Estimates from a network trained on simulations (not simulated directly).

[ML-r2SCAN+rVV10] magnesium dibromide (P-3m1, trigonal), 300 K: isotopically pure lattice thermal conductivity = 4.8 W m-1 K-1
[ML-DFT-r2SCAN] Pt2NbSi (Immm, orthorhombic), (101)-oriented surface: adsorption energy E_ads of O at the r2SCAN level = -1.23 eV
[an ML model of a learned potential] amorphous Al17.6Sc11.9Si5.7Ti3.1O61.8: ρ_mass = 3.13 g/cc
[ML-DFT-r2SCAN] K2H7P3O9 (P-1, triclinic): ΔEf = -1.63 eV atom⁻¹
[ML-r2SCAN+U] LiZn2CoMn2O8 (P4_32_12, tetragonal): bulk modulus = 173 GPa
[ML-r2SCAN on a learned potential's paths] AcCuO3 (Pm-3m), O migration by the vacancy mechanism, charge: -2, path: the easiest: activation barrier for hopping = 0.74 eV
[ML-r2SCAN+U and HSE06] Ag2GaAlO4 (P2_1/m, monoclinic): εs = 9.8
[ML-r2SCAN+rVV10] La8GeAs3S4 (R-3m, rhombohedral): shear modulus = 45.0 GPa
[ML-DFT-r2SCAN] amorphous InTeSe (atomic ratio In:Te:Se = 47:11:42) (remark: a learned potential made the glass): ε(0) = 20.3
[ML-DFT-r2SCAN] Ba4GeS5 (I4, tetragonal): hole effective mass = 2.10 m_0
[ML-DFT-r2SCAN] Tb3Nb4Co14Si12 (P-4m2, tetragonal), (110)-oriented surface: vacuum work function = 3.93 eV
[ML-r2SCAN+rVV10 with HSE06 band edges] tin(100)/TaRuSb(110) interface (remark: this method failed a lab check): n-type Schottky barrier height = 0.56 eV
[ML-r2SCAN+rVV10 with HSE06 band edges] yttrium orthosilicate (−111)–copper(111) interface: n-type Schottky barrier height = 3.05 eV
[ML-r2SCAN+rVV10] Ba2HfS4(001) on top of Te4O9(0001) (remark: this method failed a lab check): W_sep = 0.50 J/m2
[ML-DFT-r2SCAN] C in the Al matrix (T = 450 K): ΔG_seg at grain boundaries = -0.51 eV
[ML-DD-RSH-CAM] Ag2InAlO4 (P-3m1, trigonal), N-for-O substitution (remark: further charges may be stable): (0/-) thermodynamic transition level above the valence band edge = 1.47 eV